Machine-learning estimates, not calculations

estimated r2SCAN+rVV10 gives ZrSi2 (021) covered by Co2MnGe (110) a W_sep of 3.39 J/m2.

estimated r2SCAN+rVV10 gives I41md NbP(001) on Pm-3m CsAu(110) (remark: this method failed a lab check: work of separation) a W_sep of 1.41 J/m2.

estimated r2SCAN+rVV10 predicts that ThGe (100) covered by BaAg2 (121) has a W_sep of 1.38 J/m2.

estimated r2SCAN+rVV10 predicts that Bi2O2Se (103) covered by AgCuS (010) has a W_sep of 0.58 J/m2.

estimated r2SCAN+rVV10 gives WN (0001) covered by Ni3B (010) a W_sep of 6.26 J/m2.

estimated r2SCAN+rVV10 gives the Zr-terminated aluminium diboride-structured ZrB2 (0001)–Ti (0001) interface (remark: this method has passed no lab check, and failed one on pairs that react) a W_sep of 4.26 J/m2.

estimated r2SCAN+rVV10 gives ZnSe (110) covered by NdPt2 (110) (remark: this method failed a lab check: work of separation) a W_sep of 1.49 J/m2.

estimated r2SCAN+rVV10 predicts that P63/mmc Cd(10-10) on R-3m B13C2(01-15) has a W_sep of 1.91 J/m2.

estimated r2SCAN+rVV10 gives Ge2As2Te5 (0001) covered by Zr2Se (010) (remark: this method failed a lab check: work of separation) a W_sep of 1.83 J/m2.

estimated r2SCAN+rVV10 predicts that LaGaO3 (110) covered by Th (111) (remark: this method failed a lab check: work of separation) has a W_sep of 2.26 J/m2.

estimated r2SCAN+rVV10 gives KPrTe2 (10-14) covered by LaCd (110) (remark: this method failed a lab check: work of separation) a W_sep of 0.84 J/m2.

estimated r2SCAN+rVV10 predicts that Pb (111) covered by Ca (111) has a W_sep of 1.3 J/m2.